Machine-learning estimates, not calculations

| Formula | Functional | Remark | Work of separation [J/m²] |
|---|---|---|---|
| P6/mmm SrPd5(10-10) on P-3m1 Mg3Sb2(10-11) | ML-r2SCAN+rVV10 | this method failed a lab check: work of separation | 2.59 |
| P63/mmc YSF(0001) on Pnma SnSe(100) | ML-r2SCAN+rVV10 | - | 0.38 |
| BaAg₂(011) grown on BaNiO₃(101̄0) | ML-r2SCAN+rVV10 | this method failed a lab check: work of separation | 1.81 |
| I4/mmm TiGa3(101) on Fm-3m Cs2PtCl6(110) | ML-r2SCAN+rVV10 | this method failed a lab check: work of separation | 0.96 |